crystal & symmetry & system & functional & formation energy [eV] \\
\hline
CaPd$_{3}$Be$_{4}$ & P4/mmm & neutral Ca vacancy, Ca-rich & ML-DFT-r2SCAN & 2.67 \\
LaFeO$_{3}$ & P6$_{3}$cm & neutral O vacancy, O-rich & ML-DFT-r2SCAN & 3.79 \\
La$_{2}$MgCo$_{2}$O$_{8}$ & R$\bar{3}$ & neutral O vacancy, O-rich & ML-r2SCAN+U & 1.44 \\
HfTa$_{4}$Ir$_{5}$ & P4/mmm & neutral Ta vacancy, Ta-rich & ML-DFT-r2SCAN & 2.32 \\
PtB$_{2}$S$_{4}$O$_{16}$ & P$\bar{1}$ & neutral O vacancy, O-rich & ML-DFT-r2SCAN & 2.07 \\
SnC & F$\bar{4}$3m & neutral C vacancy, C-rich & ML-DFT-r2SCAN & 1.01 \\
Ti$_{3}$Al$_{7}$Cr$_{3}$O$_{21}$ & P3m1 & neutral Ti vacancy, Ti-rich & ML-DFT-r2SCAN & 11.29 \\
PtInS4 & C2/m & neutral In vacancy, In-rich & ML-r2SCAN+rVV10 & 3.70 \\
Cs2MnP4O12 & P21/c & neutral O vacancy, O-rich & ML-r2SCAN+U & 4.04 \\
PtV$_{2}$Al$_{20}$ & Fd$\bar{3}$m & neutral Al vacancy, Al-rich & ML-DFT-r2SCAN & 0.59 \\
La$_{4}$CoMn$_{3}$O$_{12}$ & P$\bar{1}$ & neutral Co vacancy, Co-rich & ML-r2SCAN+U & 1.98 \\
Na$_{2}$Cd$_{2}$ThTe$_{4}$ & C2/m & neutral Cd vacancy, Cd-rich & ML-DFT-r2SCAN & 0.02 \\
Rb$_{2}$MnWN$_{4}$ & P2$_{1}$/c & neutral N vacancy, N-rich & ML-DFT-r2SCAN & 1.75 \\
Ni$_{2}$Zn$_{3}$ & P4/mmm & neutral Ni vacancy, Ni-rich & ML-DFT-r2SCAN & 0.87 \\
Ca$_{2}$Tl$_{2}$O$_{5}$ & Ima2 & neutral Tl vacancy, Tl-rich & ML-DFT-r2SCAN & 4.25 \\
V₄AgSnO₁₁ & Cmm2, no. 35 & neutral point defect Vac_O, O-rich & ML-r2SCAN+U & 3.07 \\
Sr8Lu8Mg3Zn3 & P-1 & neutral Sr vacancy, Sr-rich & ML-DFT-r2SCAN & 1.21 \\
NaNiP$_{3}$O$_{9}$ & R3 & neutral O vacancy, O-rich & ML-r2SCAN+U & 4.28 \\
Cu$_{2}$GeTe$_{2}$O & Imm2 & neutral O vacancy, O-rich & ML-r2SCAN+rVV10 & 2.76 \\
Y3Co6Al2 & Im-3m & neutral Co vacancy, Co-rich & ML-DFT-r2SCAN & 1.15 \\
Ba$_{4}$LaAsS$_{4}$ & I4/m & neutral S vacancy, S-rich & ML-r2SCAN+rVV10 & 4.97 \\
Cu$_{2}$Nb$_{8}$O$_{21}$ & C2/m & neutral O vacancy, O-rich & ML-DFT-r2SCAN & 4.32 \\
TmNiIr & Imma & neutral Ir vacancy, Ir-rich & ML-DFT-r2SCAN & 2.51 \\
Mg$_{5}$TeO$_{4}$ & I$\bar{4}$m2 & neutral O vacancy, O-rich & ML-r2SCAN+rVV10 & 6.28 \\
Co3C & P42/nbc & neutral C vacancy, C-rich & ML-DFT-r2SCAN & -0.21 \\
SmMoO$_{4}$F & P$\bar{1}$ & neutral O vacancy, O-rich & ML-DFT-r2SCAN & 4.99 \\
SnPdBi4 & Pmma & neutral Bi vacancy, Bi-rich & ML-DFT-r2SCAN & 0.66 \\
Rb$_{3}$Bi$_{2}$NpS$_{6}$ & C2/m & neutral S vacancy, S-rich & ML-r2SCAN+rVV10 & 3.13 \\
Be$_{2}$GeON$_{2}$ & P6$_{3}$mc & neutral O vacancy, O-rich & ML-DFT-r2SCAN & 5.83 \\
Fe$_{2}$InO$_{4}$ & P2/c & neutral O vacancy, O-rich & ML-DFT-r2SCAN & 3.86 \\
BaAs$_{2}$S$_{4}$ & P1 & neutral S vacancy, S-rich & ML-DFT-r2SCAN & 0.83 \\
Na3Ir7B2 & R-3m & neutral Na vacancy, Na-rich & ML-DFT-r2SCAN & 1.31 \\